Estimated by a model fitted to DFT

## α-quartz SiO2, silicon–beryllium complex (Si_i–Be_Si)
surrogate HSE06 hybrid DFT results
remark: shallow levels aren't counted
transition level above valence band (-1/-2): 6.91 eV

## zircon-type HfSiO4, selenium–carbon complex (Se_O–C_Hf)
ML-predicted HSE06 hybrid DFT results
binding energy (positive if they attract) (Fermi level at mid-gap): 2.3 eV

## bixbyite In2O3 [Ia-3], vacancy–zinc complex (V_O–Zn_In)
estimated HSE06 hybrid DFT results
remark: shallow levels aren't counted
transition level above valence band (+2/+1): 0.22 eV

## c-BAs, lithium–carbon complex (Li_i–C_B)
estimated HSE06 hybrid DFT results
remark: shallow levels aren't counted
transition level above valence band (+2/+1): 0.64 eV

## polar orthorhombic HfO2 [Pca2_1], defect pair of vanadium at an interstitial site and hafnium-site arsenic
surrogate HSE06 hybrid DFT results
remark: shallow levels aren't counted
transition level above valence band (-1/-2): 4.51 eV

## hexagonal GeO2, defect pair of vanadium at an interstitial site and germanium-site sodium
estimated HSE06 hybrid DFT results
binding energy (positive if they attract) (Fermi level at the conduction band's bottom): 2.35 eV

## BN [F-43m], Al on B's site next to Y on B's site
ML-HSE06 hybrid DFT results
remark: shallow levels aren't counted
transition level above valence band (+1/0): 0.72 eV

## cubic Sc2O3, carbon–boron complex (C_i–B_Sc)
ML-estimated HSE06 hybrid DFT results
binding energy (positive if they attract) (Fermi level at the conduction band's bottom): 1.31 eV